# Approximate values from a learned model for real and hypothetical materials (not calculations)

When V4Al3Y6SiO9 (F-43m) is calculated with ML-GGA-PBEsol, the resistivity at 300 K is 122 μΩ cm.